Estimated by a model fitted to DFT

Interstitially diffusing Hf, q = +2 in ZrSiO4 (I41/amd) (zircon-type) was studied in surrogate r2SCAN, where its migration barrier equals 0.62 eV.
Within estimated HSE06, the C_O-Ca_Y pair in C-type Y2O3 (remark: shallow levels aren't counted) is found to have a position of the +3/+1 level above the VBM of 3.04 eV.
Within ML-predicted HSE06, a complex of Zn replacing a Ge atom and interstitial Na in diamond-cubic Ge (Fd-3m) is found to have a binding energy of the complex formed via Zn_Ge(-2) + Na_i(+1) → Zn_Ge–Na_i(-1) of 0.71 eV.
As occupying one N site with an extra Cl atom between lattice sites as its nearest neighbour in bulk hexagonal BN was studied in surrogate HSE06, where its binding energy evaluated at the conduction band's bottom equals 0.75 eV.
Within ML-HSE06, Sb on Zn's site next to interstitial H in zinc-blende ZnS is found to have a pair binding energy (Sb_Zn(+1) + H_i(-1) → Sb_Zn–H_i(0)) of 1.17 eV.
Within ML-r2SCAN, the Pt interstitial in the +2 charge state in YF3 (orthorhombic) is found to have a hopping barrier for long-range diffusion of 1.94 eV.
Within surrogate HSE06, Te on Si's site next to interstitial O in 4H-SiC (P63mc) (remark: shallow levels aren't counted) is found to have a charge transition level (+2/0) below the conduction band minimum of 1.7 eV.
Indium on the aluminum site paired with a nitrogen interstitial in α-Al2O3 (R-3c) was studied in ML-estimated HSE06 (remark: shallow levels aren't counted), where its transition level above valence band (+3/+2) equals 0.37 eV.
Within ML-predicted HSE06, substitutional Se on the O site adjacent to an interstitial F atom in rock-salt MgO (remark: shallow levels aren't counted) is found to have a +1/-1 level relative to the VBM of 1.99 eV.
Within ML-predicted HSE06, a nearest-neighbor pair of a vacancy on the arsenic site and barium replacing an indium atom in CuAu-I ordered InGaAs2 (P-4m2) (an ordered alloy) is found to have a binding energy (positive if they attract) (Fermi level at the valence band's top) of 0.9 eV.
Within surrogate HSE06, the nearest-neighbour pair of one Cu atom in an interstitial position and As substituting for Si in silicon (remark: shallow levels aren't counted) is found to have a ε(+2/+1) referenced to the valence band edge of 0.57 eV.
A Zr atom occupying a Sn site beside Re substituting for Sn in rutile SnO2 (P42/mnm) was studied in surrogate HSE06, where its E_B (neutral) equals 0.23 eV.